# Estimates from a network trained on simulations for real and hypothetical materials

ML-r2SCAN meta-GGA gives OsPdSb6 (I4/m) a ΔEf of -0.14 eV atom⁻¹.
ML-HSE06 on a learned potential's paths predicts that Mg migration by the vacancy mechanism in Mg2ZnTe3 (C2/m) (charge: 2, path: the easiest) has a barrier height for migration of 0.67 eV.
ML-r2SCAN+U gives ZrMoO4 (Pmn21) (remark: without LO-TO splitting) an ω_max(Γ) of 761 cm⁻¹.
ML-r2SCAN+rVV10 gives Sc2OsPb (P4/mmm) a predicted bandgap energy of 0.00 eV.
ML-HSE06 hybrid DFT gives Li4(ORb)3Br (P21/m) a high-frequency dielectric constant ε∞ of 2.79.
ML-HSE06 hybrid DFT gives a (111)-oriented As2TeS2 surface (C2/c) (from the bulk band edges) an IP of 5.55 eV.
ML-HSE06 with spin–orbit coupling predicts that In0.0625Al0.9375Sb/In0.375Al0.5625Ga0.0625As, strained to InP (110) (remark: this method failed a lab check) has a conduction band lineup (In0.375Al0.5625Ga0.0625As measured from In0.0625Al0.9375Sb) of -0.20 eV.
ML-r2SCAN+U gives Na3FeP2HO8 (Pm) a predicted bandgap energy of 3.36 eV.